{"formula": "CoPd7 (211) surface", "sg": "Fm-3m", "xc": "an ML model of the study of adsorption in HSE06 (starting from r2SCAN's structures)", "E_ads of CO (HSE06) [eV]": -1.92}
{"formula": "Ta3TeAu6S12 (010) surface", "sg": "Pmc21", "xc": "ML-DFT (r2SCAN)", "adsorption energy of COOH calculated with the r²SCAN functional [eV]": -0.49}
{"formula": "Ga2SiTe", "sg": "I-42d", "case": "(110) surface", "xc": "ML-BEEF-vdW, on RPBE's structures", "adsorption energy ΔE_ads of N2 calculated with the BEEF-vdW functional [eV]": 0.27}
{"formula": "RhIr2Pt (001) surface", "sg": "P4mm", "xc": "an ML model of the study of adsorption in HSE06 (starting from r2SCAN's structures)", "E_ads of CO (HSE06) [eV]": -1.79}
{"formula": "Ti2NbMo5", "sg": "I4/mmm", "case": "(112) surface", "xc": "ML-RPBE", "adsorption energy of CH3 calculated with the RPBE functional [eV]": 0.09}
{"formula": "ScRhGe", "sg": "Pnma", "case": "(101) surface", "xc": "ML-DFT (r2SCAN)", "adsorption energy of H2O calculated with the r²SCAN functional [eV]": -1.08}
{"formula": "Sb4O9", "sg": "C2/c", "case": "(31-1) surface", "xc": "ML-RPBE", "ΔE_C (RPBE) [eV]": 3.79}
{"formula": "Ir3RhGaSi3", "sg": "Pm", "case": "(001) surface", "xc": "ML-RPBE", "adsorption energy of CH3 calculated with the RPBE functional [eV]": 0.27}
{"formula": "Pd3Sb2Te2 (103) surface", "sg": "I41/acd", "xc": "ML-DFT (r2SCAN)", "O adsorption energy (r2SCAN) [eV]": 1.07}
{"formula": "Bi10Mo3Se24 (100) surface", "sg": "C2", "xc": "ML-DFT (r2SCAN)", "H adsorption energy (r2SCAN) [eV]": -0.08}
{"formula": "Ni20Ge3B6 (111) surface", "sg": "Fm-3m", "xc": "ML-DFT (r2SCAN)", "O adsorption energy (r2SCAN) [eV]": -0.08}
{"formula": "ordered InAs0.5P0.5 (01-15) surface", "sg": "R3m", "xc": "an ML model of the study of adsorption in HSE06+D4 (starting from r2SCAN's structures)", "E_ads of NH3 (HSE06+D4) [eV]": -1.00}
{"formula": "TiNb6Al34Ir (10-1) surface", "sg": "Pm", "xc": "ML-RPBE", "ΔE_N (RPBE) [eV]": -1.27}
{"formula": "Ca3Zr6Mn5Sn6 (10-11) surface", "sg": "R3m", "xc": "ML-RPBE", "adsorption energy of OH calculated with the RPBE functional [eV]": -1.96}
{"formula": "MnNi4Ge3 (01-18) surface", "sg": "R-3m", "xc": "ML-DFT (r2SCAN)", "H adsorption energy (r2SCAN) [eV]": -0.55}
{"formula": "VW3P4", "sg": "Pm", "case": "(11-1) surface", "xc": "ML-RPBE", "ΔE_O (RPBE) [eV]": -1.11}
{"formula": "LiSi4Ir6", "sg": "Cmcm", "case": "(130) surface", "xc": "ML-BEEF-vdW, on RPBE's structures", "E_ads(H) from BEEF-vdW [eV]": -0.62}
{"formula": "V3Tc2 (001) surface", "sg": "I4/mmm", "xc": "ML-BEEF-vdW, on RPBE's structures", "E_ads(H) from BEEF-vdW [eV]": -0.70}
{"formula": "SrGa2Si2O8 (010) surface", "sg": "P21/c", "xc": "ML-RPBE", "ΔE_C (RPBE) [eV]": 4.78}
{"formula": "HfBeB", "sg": "P63/mmc", "case": "(10-14) surface", "xc": "ML-RPBE", "adsorption energy of OOH calculated with the RPBE functional [eV]": 1.75}
{"formula": "In3Bi2 (100) surface", "sg": "C2/c", "xc": "ML-RPBE", "ΔE_C (RPBE) [eV]": 4.39}
{"formula": "Ru3Ir7Te2 (001) surface", "sg": "Immm", "xc": "an ML model of the study of adsorption in HSE06 (starting from r2SCAN's structures)", "E_ads(H) from HSE06 [eV]": -0.18}
{"formula": "V5Ge", "sg": "P-3m1", "case": "(0001) surface", "xc": "ML-RPBE", "adsorption energy of COOH calculated with the RPBE functional [eV]": -1.85}
{"formula": "Nb3Pb2N (301) surface", "sg": "I4/mmm", "xc": "ML-DFT (r2SCAN)", "F adsorption energy (r2SCAN) [eV]": -2.01}